Estimated by a model fitted to DFT

film of SrY2O4 (001) [Pnma] on Ca3SnO (110) [Pm-3m] by ML-estimated r2SCAN+rVV10 → ideal work of separation (W_sep) 1 J m⁻²
film of V2C (110) [Pbcn] on W (110) [Im-3m] by ML-estimated r2SCAN+rVV10 → ideal work of separation (W_sep) 5.2 J m⁻²
film of PdTe (10-10) [P6_3/mmc] on CuAl2 (211) [I4/mcm] by ML-estimated r2SCAN+rVV10 → ideal work of separation (W_sep) 1.6 J m⁻²
I4/mcm Mo2B(101) on P6/mmm NbB2(11-20) by ML-estimated r2SCAN+rVV10 → ideal work of separation (W_sep) 4.2 J m⁻²